Output of a DFT surrogate for real and hypothetical materials (not simulated directly):

ML-DFT (r2SCAN) run on Co3Al2Sn2 (Immm) finished: shear modulus of elasticity = 77 GPa
ML-DFT (r2SCAN) run on glassy SiTaOxNy (Si:Ta = 81:19, O:N = 76:24) (remark: a learned potential made the glass) finished: energy of formation = -2.37 eV/atom
ML-DFT (r2SCAN) run on Si2CO6(100) (Imm2, no. 44) finished: surface formation energy = 1.04 J m⁻²
ML-r2SCAN, quasi-harmonic to first order run on Y3Ni4Al4 (I-43m) finished: αV/3 at 300 K (r2SCAN) = 10.1 ppm/°C
ML-r2SCAN, quasi-harmonic to first order run on TlBaO3 (Imma, no. 74) finished: αV/3 at 300 K (r2SCAN) = 15.6 ppm/°C
ML-r2SCAN+rVV10 run on Ni(111)/Pt2Si(100) (remark: this method failed a lab check) finished: W_sep = 3.65 J m⁻²
ML-r2SCAN+rVV10 with HSE06 band edges run on trigonal SiO2(10-10) covered by cubic SnF3(100) finished: barrier height for holes going from SnF3 to SiO2 = 1.80 eV
ML-DFT (r2SCAN) run on Ag5In2Ga(112) (I4/mcm, no. 140) finished: WF = 4.22 eV